* Cs$_{2}$VSbSeS$_{4}$ in Pnma: an ML model of an optimally tuned hybrid with spin-orbit coupling predicted energy band gap 3.18 eV